ML estimates for known or invented materials:

| Compound | Symmetry | Functional | Result |
|---|---|---|---|
| Br2H5O2ReSn7 | P2_1/m, no. 11 | ML-r²SCAN+rVV10 | band gap pressure coefficient -103 meV/GPa |
| FeNiPt6 | P4/mmm | ML-r2SCAN | lowest plasma frequency ω_p 5.51 eV |